A fitted model's guesses

1. amorphous germanium-silicon-antimony-selenium-sulfur (23 at.% Ge, 10 at.% Si, 6 at.% Sb, 15 at.% Se and 46 at.% S): ML-r2SCAN+D3 (remark: a learned potential made the glass) ΔEf -0.3 eV atom⁻¹
2. a-Si18.8Y16.1Sr2.6O58.7N3.7: ML-r2SCAN (remark: a learned potential made the glass) ΔEf -3.2 eV atom⁻¹
3. a-Ge27.4Al9.1O53.3N10.2: ML-r2SCAN (remark: a learned potential made the glass) ΔEf -2.1 eV atom⁻¹
4. amorphous As52Se48: ML-r2SCAN+D3 (remark: a learned potential made the glass) ΔEf 0.0 eV atom⁻¹
5. a-La17.1Si14Mg7.8O61.2: ML-r2SCAN (remark: a learned potential made the glass) ΔEf -3.3 eV atom⁻¹
6. amorphous germanium-silicon-antimony-tellurium (43 at.% Ge, 7 at.% Si, 21 at.% Sb and 29 at.% Te): ML-r2SCAN+D3 (remark: a learned potential made the glass) ΔEf 0.1 eV atom⁻¹
7. a-Ta16.2Si14.4O69.4: ML-r2SCAN (remark: a learned potential made the glass) ΔEf -2.9 eV atom⁻¹
8. amorphous Si96Ta4 oxide: ML-r2SCAN (remark: a learned potential made the glass) ΔEf -2.9 eV atom⁻¹
9. a-Si23.5Mg9.8La5.9O51.8N9.1: ML-r2SCAN (remark: a learned potential made the glass) ΔEf -2.7 eV atom⁻¹
10. a-Ti16.3La8.5Si6.4Sc4.3O64.5: ML-r2SCAN (remark: a learned potential made the glass) ΔEf -3.2 eV atom⁻¹
11. amorphous silicon-arsenic-selenium-sulfur (11 at.% Si, 13 at.% As, 14 at.% Se and 62 at.% S): ML-r2SCAN+D3 (remark: a learned potential made the glass) ΔEf -0.2 eV atom⁻¹
12. amorphous Si52Ta48 oxynitride with 12% N: ML-r2SCAN (remark: a learned potential made the glass) ΔEf -2.7 eV atom⁻¹
13. amorphous gallium-silicon-selenium-sulfur (20 at.% Ga, 4 at.% Si, 45 at.% Se and 31 at.% S): ML-r2SCAN+D3 (remark: a learned potential made the glass) ΔEf -0.3 eV atom⁻¹
14. a-Si22.5Ta6Y3Al1.7O66.9: ML-r2SCAN (remark: a learned potential made the glass) ΔEf -3.0 eV atom⁻¹
15. amorphous gallium-germanium-arsenic-sulfur (21 at.% Ga, 6 at.% Ge, 18 at.% As and 55 at.% S): ML-r2SCAN+D3 (remark: a learned potential made the glass) ΔEf -0.4 eV atom⁻¹
16. a-Mg28Si17.1O40.1N14.8: ML-r2SCAN (remark: a learned potential made the glass) ΔEf -2.4 eV atom⁻¹